Machine-learning estimates, not calculations

Crystal, Method, Remark, W_sep [J m⁻²]
Pm-3m Cu3Au(100) on I4/mcm Fe2B(211), ML-predicted r2SCAN+rVV10, -, 3.68
Fd-3m HfW2(100) on Fm-3m MgSe(100), ML-predicted r2SCAN+rVV10, this method failed a lab check: work of separation, 2.46
hexagonal Ru (101̄0) covered by β′-TaRu (101), ML-predicted r2SCAN+rVV10, -, 5.65
Pa-3 PdAs2(110) on Pm-3m TlCl(110), ML-predicted r2SCAN+rVV10, this method failed a lab check: work of separation, 0.46
cubic HfC (100) covered by monoclinic CuAl (112̄), ML-predicted r2SCAN+rVV10, -, 2.2
kesterite Cu₂ZnSnS₄ (100) covered by orthorhombic SiS₂ (010), ML-predicted r2SCAN+rVV10, -, 0.17
trigonal Se (101̄0) covered by rhombohedral Al₄C₃ (0001), ML-predicted r2SCAN+rVV10, -, 0.46
rhombohedral CdCl₂ (0001) covered by L12 CuAu₃ (111), ML-predicted r2SCAN+rVV10, this method failed a lab check: work of separation, 0.36
Cmc21 WP2(111) on Pnma GeSe(100), ML-predicted r2SCAN+rVV10, this method failed a lab check: work of separation, 0.96
orthorhombic perovskite SrRuO₃ (010) covered by α-Pt₂Si (100), ML-predicted r2SCAN+rVV10, -, 1.96
bcc V (100) covered by monoclinic Ni₃Sn₄ (201̄), ML-predicted r2SCAN+rVV10, -, 3.62
orthorhombic GdAlO₃ (100) covered by cubic TiRu (111), ML-predicted r2SCAN+rVV10, this method failed a lab check: work of separation, 2.41
P4/mmm NbIr(100) on Fd-3m LaRu2(110), ML-predicted r2SCAN+rVV10, -, 4.4
B2 VTc (100) covered by cubic ScAl₃ (111), ML-predicted r2SCAN+rVV10, -, 4.4
cubic MgSe (100) covered by bcc Na (100), ML-predicted r2SCAN+rVV10, this method failed a lab check: work of separation, 0.47
Li (110)/TiSi (210) (FeB structure) interface, ML-predicted r2SCAN+rVV10, "this method has passed no lab check, and failed one on pairs that react", 1.82
trigonal TiTe₂ (0001) covered by Td-TaIrTe₄ (001), ML-predicted r2SCAN+rVV10, -, 0.31
rhombohedral CaCO₃ (101̄4) covered by TiSi2-type RuAl₂ (101), ML-predicted r2SCAN+rVV10, -, 0.85
cubic Ni₃Ge (100) covered by D022 NbGa₃ (101), ML-predicted r2SCAN+rVV10, -, 4.21
P63/mmc Os(10-10) on P63/mmc Co(10-10), ML-predicted r2SCAN+rVV10, -, 4.71
α-Ta (110) covered by tetragonal Zr₂Ni (211), ML-predicted r2SCAN+rVV10, -, 4.23
fcc Au (100) covered by cubic Laves phase ScNi₂ (111), ML-predicted r2SCAN+rVV10, -, 3.5
tetragonal Mo₅Ge₃ (110) covered by body-centered tetragonal In (110), ML-predicted r2SCAN+rVV10, -, 2.34
monoclinic Co₂Al₉ (001) covered by α-Ta (110), ML-predicted r2SCAN+rVV10, -, 4.2
I4/mmm Rb2CaH4(001) on F-43m CdSe(110), ML-predicted r2SCAN+rVV10, -, 0.38
P63mc GaN(10-10) on Immm Rb2PtS2(011), ML-predicted r2SCAN+rVV10, -, 0.53
α-Th (111) covered by L21 Co₂FeAl (111), ML-predicted r2SCAN+rVV10, -, 4.25
orthorhombic Hf₃AlN (010) covered by orthorhombic ScGe (111), ML-predicted r2SCAN+rVV10, -, 3.05
Fm-3m Cu(100) on Pm-3m VIr3(110), ML-predicted r2SCAN+rVV10, -, 3.91
cubic BaO (100) covered by face-centered cubic Ag (110), ML-predicted r2SCAN+rVV10, this method failed a lab check: work of separation, 0.73
hexagonal Cr₂AlC (101̄0) covered by face-centered cubic Ni (100), ML-predicted r2SCAN+rVV10, -, 3
tetragonal NdOBr (001) covered by tetragonal AlInAs₂ (100) [zincblende (110)], ML-predicted r2SCAN+rVV10, -, 0.27